crystal  method  remark  work of separation W$_{sep}$ [J/m2]
AuSn(10-10) (P6$_{3}$/mmc)/Si(110) (Fd-3m) stack  ML-r2SCAN+rVV10  this method failed a lab check  1.78
CaF$_{2}$(110) (Fm-3m)/PdS(101) (P4$_{2}$/m) stack, lattice match 2  ML-r2SCAN+rVV10  this method failed a lab check  0.50
P-3c1 Mg4Ta2O9(0001) on Cmcm Sr2Ta2O7(010)  ML-r2SCAN+rVV10  this method failed a lab check  1.35
P42/mnm FeF2(101) on C2/c ZrMo2O8(001), fit 2  ML-r2SCAN+rVV10  this method failed a lab check  1.41
LaPt$_{2}$(100) (Fd-3m)/La$_{2}$O$_{3}$(0001) (P-3m1) stack  ML-r2SCAN+rVV10  this method failed a lab check  1.36
I-42d AgAlTe2(110) on Pca21 HfO2(110)  ML-r2SCAN+rVV10  this method failed a lab check  1.08
WSi$_{2}$(001) (I4/mmm)/SrSe(100) (Fm-3m) stack  ML-r2SCAN+rVV10  this method failed a lab check  0.77
ScF$_{3}$(100) (Pm-3m)/Cu(111) (Fm-3m) stack  ML-r2SCAN+rVV10  this method failed a lab check  0.60
ScS(100) (Fm-3m)/Ta$_{3}$N$_{5}$(001) (Cmcm) stack  ML-r2SCAN+rVV10  this method failed a lab check  1.79
W(110) (Im-3m)/RbH(100) (Fm-3m) stack  ML-r2SCAN+rVV10  this method failed a lab check  1.00
Pm-3m HoMg(100) on Fm-3m SrTe(100)  ML-r2SCAN+rVV10  this method failed a lab check  0.82
PrCd(100) (Pm-3m)/BaGeO$_{3}$(001) (P2$_{1}$2$_{1}$2$_{1}$) stack  ML-r2SCAN+rVV10  this method failed a lab check  1.04
HfIr$_{3}$(111) (Pm-3m)/PbS(110) (Fm-3m) stack, lattice match 3  ML-r2SCAN+rVV10  this method failed a lab check  2.14
VH$_{2}$(111) (Fm-3m)/La$_{2}$Si$_{2}$O$_{7}$(011) (P2$_{1}$/c) stack  ML-r2SCAN+rVV10  this method failed a lab check  0.53
P63/mmc Ti3Al(10-10) on I4/mmm Ba4Sb2O(101)  ML-r2SCAN+rVV10  this method failed a lab check  1.48
SrO(100) (Fm-3m)/KMgF$_{3}$(100) (Pm-3m) stack  ML-r2SCAN+rVV10  this method failed a lab check  1.02
TiAl$_{3}$(001) (I4/mmm)/AgI(110) (F-43m) stack, lattice match 3  ML-r2SCAN+rVV10  this method failed a lab check  1.32
MgAg(111) (Pm-3m)/NaH(100) (Fm-3m) stack  ML-r2SCAN+rVV10  this method failed a lab check  0.62
F-43m BeS(100) on P63/mmc MoTe2(0001)  ML-r2SCAN+rVV10  this method failed a lab check  0.38
ZnSe(110) (F-43m)/Cu$_{3}$Au(100) (Pm-3m) stack  ML-r2SCAN+rVV10  this method failed a lab check  1.46
Al$_{4}$C$_{3}$(0001) (R-3m)/Sr$_{3}$GaN$_{3}$(0001) (P6$_{3}$/m) stack  ML-r2SCAN+rVV10  this method failed a lab check  1.12
MoB(001) (I4$_{1}$/amd)/Te$_{2}$O$_{5}$(001) (P2$_{1}$) stack  ML-r2SCAN+rVV10  this method failed a lab check  1.46
BN(0001) (P6$_{3}$/mmc)/BaSnO$_{3}$(110) (Pm-3m) stack, lattice match 2  ML-r2SCAN+rVV10  this method failed a lab check  0.40
TaB(010) (Cmcm)/LaLuO$_{3}$(100) (Pnma) stack  ML-r2SCAN+rVV10  this method failed a lab check  2.49